Estimates for ideal, clean interfaces

1. chalcopyrite MgGeAs2(110)/4H-CdBr2(0001) [4H polytype] interface: ML-predicted r²SCAN+rVV10 work of separation (WoS) 0.17 J/m2
2. orthorhombic Nb3B4(101)/monoclinic Sc2Si2O7(110) interface: ML-predicted r²SCAN+rVV10 (remark: this method failed a lab check: work of separation) work of separation (WoS) 1.69 J/m2
3. Pm-3m TmIn3(100) on Fm-3m BaS(100): ML-predicted r²SCAN+rVV10 (remark: this method failed a lab check: work of separation) work of separation (WoS) 1.06 J/m2
4. hexagonal WC(11-20)/hexagonal GaN(11-20) interface: ML-predicted r²SCAN+rVV10 (remark: this method failed a lab check: work of separation) work of separation (WoS) 3.04 J/m2
5. I4/mmm NbGa3(101) on Fd-3m YPt2(100): ML-predicted r²SCAN+rVV10 work of separation (WoS) 3.08 J/m2
6. orthorhombic BiInO3(100)/tetragonal TlInTe2(110) interface: ML-predicted r²SCAN+rVV10 work of separation (WoS) 0.85 J/m2
7. cubic SrMg(110)/tetragonal CuInSe2(110) interface: ML-predicted r²SCAN+rVV10 (remark: this method failed a lab check: work of separation) work of separation (WoS) 1.65 J/m2
8. antiperovskite Ti3AlN(110)/rhombohedral LiRhO2(10-14) interface: ML-predicted r²SCAN+rVV10 (remark: this method failed a lab check: work of separation) work of separation (WoS) 4.7 J/m2